Machine-learning estimates, not calculations

With surrogate r2SCAN+rVV10, we obtain for the PrB6(111)/NiSi2(111) interface a W_sep of 1.61 J/m2. Calculations on the PtSn2(111)/SrTl(110) interface with surrogate r2SCAN+rVV10 yield a W_sep of 1.47 J/m2. Calculations on the CaF2(110)/Bi2GeO5(100) interface with surrogate r2SCAN+rVV10 yield a W_sep of 0.89 J/m2. With surrogate r2SCAN+rVV10, we obtain for Fm-3m CaO(100) on R-3m KNdTe2(10-11) a W_sep of 0.31 J/m2.